Values estimated by a neural network for real and hypothetical materials:

Calculations on In2Mg3Se6 (space group R3) with ML-r2SCAN+rVV10 yield a highest zone-centre LO frequency of 336 cm^-1. Calculations on HfCoN2 (space group I41/amd) with ML-r2SCAN yield a highest zone-centre LO frequency of 714 cm^-1. With ML-r2SCAN+U, we obtain for Na2CoH2P2O6 (space group P-1) a highest zone-centre LO frequency of 2530 cm^-1. With ML-r2SCAN, we obtain for double perovskite WMgLaNaO6 (space group P21) a highest zone-centre LO frequency of 857 cm^-1. With ML-r2SCAN, we obtain for RuBi3O7 (space group C2221) a highest zone-centre LO frequency of 717 cm^-1. Calculations on Cu2SbP3O12 (space group P2/c) with ML-r2SCAN yield a highest zone-centre LO frequency of 1256 cm^-1. Calculations on ScBi3S6 (space group R-3) with ML-r2SCAN+rVV10 yield a highest zone-centre LO frequency of 340 cm^-1. Calculations on FeTeO4F (space group P-1) with ML-r2SCAN+U yield a highest zone-centre LO frequency of 902 cm^-1. With ML-r2SCAN, we obtain for AlCoO3 (space group C2/m) a highest zone-centre LO frequency of 849 cm^-1. With ML-r2SCAN+rVV10, we obtain for MnC10O2N8H8 (space group P-1) a highest zone-centre LO frequency of 3274 cm^-1. Calculations on NaMg4P3 (space group Cmmm) with ML-r2SCAN+rVV10 yield a highest zone-centre LO frequency of 418 cm^-1. Calculations on Th2N2Se (space group I4/mmm) with ML-r2SCAN yield a highest zone-centre LO frequency of 637 cm^-1. With ML-r2SCAN+U, we obtain for InGa3Se4O12 (space group P-1) a highest zone-centre LO frequency of 834 cm^-1. Calculations on CuAs2O6 (space group P-1) with ML-r2SCAN+rVV10 yield a highest zone-centre LO frequency of 907 cm^-1. With ML-r2SCAN+rVV10, we obtain for CdCl2 (space group P42/nmc) a highest zone-centre LO frequency of 271 cm^-1. With ML-r2SCAN, we obtain for Ba3Y2O5Cl2 (space group I4/mmm) a highest zone-centre LO frequency of 676 cm^-1. Calculations on SrCa5S6 (space group C2/m) with ML-r2SCAN yield a highest zone-centre LO frequency of 339 cm^-1. With ML-r2SCAN+rVV10, we obtain for Ag4In3AlTe6Se2 (space group P1) a highest zone-centre LO frequency of 338 cm^-1. With ML-r2SCAN, we obtain for BaNbF7 (space group P21/m) a highest zone-centre LO frequency of 686 cm^-1. With ML-r2SCAN, we obtain for LaNaGeO4 (space group P4/nmm) a highest zone-centre LO frequency of 836 cm^-1. With ML-r2SCAN, we obtain for ScBiO3 (space group Pnma) a highest zone-centre LO frequency of 641 cm^-1. With ML-r2SCAN, we obtain for Ca3P2Se4O4 (space group Pnnm) a highest zone-centre LO frequency of 1033 cm^-1. Calculations on TlLuO2 (space group R-3m) with ML-r2SCAN+rVV10 yield a highest zone-centre LO frequency of 571 cm^-1. Calculations on Zn2CdMg2Se5 (space group I-4m2) with ML-r2SCAN+rVV10 yield a highest zone-centre LO frequency of 337 cm^-1. With ML-r2SCAN, we obtain for BaSr2UO6 (space group Pc) a highest zone-centre LO frequency of 690 cm^-1. Calculations on TiCuS2 (space group I-42d) with ML-r2SCAN yield a highest zone-centre LO frequency of 404 cm^-1. With ML-r2SCAN, we obtain for YCsO2 (space group R-3m) a highest zone-centre LO frequency of 507 cm^-1. Calculations on CeCaK2Sb4S10 (space group C2/m) with ML-r2SCAN+rVV10 yield a highest zone-centre LO frequency of 340 cm^-1. Calculations on PbOF2 (space group Immm) with ML-r2SCAN+rVV10 yield a highest zone-centre LO frequency of 926 cm^-1. With ML-r2SCAN, we obtain for In2BeHg4Te8 (space group I-4m2) a highest zone-centre LO frequency of 405 cm^-1. With ML-r2SCAN, we obtain for Sn3WAs6O24 (space group R3) a highest zone-centre LO frequency of 1021 cm^-1. With ML-r2SCAN, we obtain for SrTi(BO3)2 (space group R-3) a highest zone-centre LO frequency of 1391 cm^-1.